MgGe(PO4)2 (No. 12), (310) facet | an ML model of the study of adsorption in HSE06 (starting from r²SCAN's structures) | OH adsorption energy (HSE06) 1.9 eV
C12H16O2 (No. 2) | ML-hybrid DFT (HSE06) | estimated energy band gap 4.8 eV
OCo5Te (No. 123) | ML-DFT (r2SCAN) | free-carrier plasma frequency 2.8 eV
Zr15IrO32 (No. 116), (110) facet, from the bulk band edges | ML-DFT (r2SCAN) | valence band maximum below the vacuum level 5.0 eV
Tl4Sb3AlS8 (No. 143) | ML-r²SCAN+rVV10 | estimated energy band gap 1.5 eV
BaCaPtGa2 (No. 44) | ML-DFT (r2SCAN) | free-carrier plasma frequency 3.6 eV
La2CuSbSe5 (No. 46), vacant Se site (Va_Se), growth conditions most conducive to defect formation | ML-r²SCAN with HSE06 band edges (remark: further charges may be stable) | formation energy (E_F = E_g/2) 1.5 eV
CuHg3AlO5 (P-1) | ML-r²SCAN+rVV10 | effective mass of electrons 0.8 m_e
Li5Mn9TiO20 (P-1) | ML-r²SCAN+rVV10 (remark: without LO-TO splitting) | top zone-centre optical mode 703 cm-1
β-Al1.5Ga0.5O3/β-Al0.75In0.5Ga0.75O3 on β-In0.25Ga1.75O3(−201) | an ML model of a dielectric-dependent hybrid + spin-orbit coupling (remark: this method failed a lab check) | conduction-band offset (β-Al0.75In0.5Ga0.75O3 minus β-Al1.5Ga0.5O3) -0.9 eV
film of LaGaO3 (100) on rhombohedral BaTiO3 (11-20), fit 2 | ML-r²SCAN+rVV10 with HSE06 band edges | valence-band offset (LaGaO3 minus BaTiO3) -0.1 eV
Sr3Nb4O12Cl2 (No. 15) | ML-DFT (r2SCAN) | estimated energy band gap 3.3 eV
MgIn6As4Se4 (No. 216) | ML-r²SCAN+rVV10 (remark: without LO-TO splitting) | top zone-centre optical mode 289 cm-1
Th8PoAs2N8 (No. 160), C incorporated on the N sublattice (C_N) | an ML model of the study of a defect (r²SCAN, against HSE06's band edges) (remark: further charges may be stable) | defect formation energy for a midgap Fermi level, minimized over the allowed atomic chemical potentials 0.4 eV
TaSb2Pd (No. 129) | ML-r²SCAN, quasi-harmonic to first order | r²SCAN orientation-averaged coefficient of linear thermal expansion at 300 K 12 10⁻⁶/K
Cs2AgSnF5 (No. 2) | ML-r²SCAN+rVV10 | effective hole mass 1.7 m_e
film of AlF3 (01-12) on tetragonal GeO2 (101) | ML-r²SCAN+rVV10 with HSE06 band edges | valence-band offset (AlF3 minus GeO2) -2.9 eV
Ca2Pd4PtB4 (No. 69) | ML-DFT (r2SCAN) | E_form -0.5 eV atom⁻¹
Hg8Cd3FeTe12 (No. 1) | ML-r²SCAN+rVV10 | effective hole mass 1.0 m_e
VN on top of AlN (000-1) | ML-DFT (r2SCAN) | γ_int 1.5 J/m^2
amorphous Si79Zr16Cu5 oxide | ML-r²SCAN with HSE06's shift (remark: a learned potential made the glass; this method failed a lab check) | estimated Tauc bandgap E_g 5.8 eV
ScNbB2 (No. 38), (001) facet | ML-RPBE | RPBE adsorption energy of O -2.5 eV
amorphous Ta48Hf24La24Al4 oxide | ML-r²SCAN+rVV10 (remark: a learned potential made the glass) | formation energy per atom -3.4 eV atom⁻¹
LuNbHg2SO8 (No. 15) | ML-DFT (r2SCAN) | static dielectric constant κ 15
InP (No. 187), P vacancy diffusion, path: the easiest | ML-r²SCAN on a learned potential's paths | migration energy 1.5 eV
Sr2ZnP2 (No. 36) | ML-r²SCAN+rVV10 (remark: without LO-TO splitting) | top zone-centre optical mode 284 cm-1
Cs3Rb4Sn2Au7 (No. 5) | ML-r²SCAN and r²SCAN+rVV10 | static dielectric constant κ 13
Sc7Zr2TaN10 (No. 12) | ML-DFT (r2SCAN) | estimated energy band gap 0.0 eV
Y7Ni16 (No. 121) | ML-DFT (r2SCAN) | estimated energy band gap 0.0 eV
YAg3OCl4 (R-3c), at 300 K | ML-DFT (r2SCAN) | isotopically pure lattice thermal conductivity 0.5 W/(m K)
AgRu–SiO2 interface | ML-DFT (r2SCAN) (remark: a learned potential made the glass; this method failed a lab check) | effective work function (EWF) 3.9 eV
Mg15MnB14Mo5Rh2 (No. 157) | ML-DFT (r2SCAN) | elastic shear modulus 70 GPa